Machine-learning estimates, not calculations

Calculations on the 1NN complex of an interstitial C atom with Mo at a site normally held by Ga in β-Ga2O3 with estimated HSE06 (remark: shallow levels aren't counted) yield a depth of the +2/+1 level below the CBM of 1.85 eV. Calculations on the nearest-neighbour pair of Be at a site normally held by Ga and Cl at an interstitial site in zinc-blende GaAs with surrogate HSE06 (remark: shallow levels aren't counted) yield a distance of the -1/-2 level below the conduction band of 0.19 eV. Calculations on a carbon atom occupying a tungsten site next to germanium at a tungsten site in bulk 2H-WSe2 with ML-predicted HSE06 (remark: shallow levels aren't counted) yield a distance of the -1/-2 level below the conduction band of 0.72 eV. With ML-estimated HSE06, we obtain for the nearest-neighbour configuration of the Be_i defect and one Ti atom in place of a host Hf atom in monoclinic HfO2 in P21/c (remark: shallow levels aren't counted) a CBM-referenced depth of ε(0/-1) of 0.87 eV. Calculations on the nearest-neighbour pair of In substituting for Al and the Hf_Al substitutional defect in θ-Al2O3 with estimated HSE06 (remark: shallow levels aren't counted) yield a E_C − ε(+1/-1) of 1.07 eV.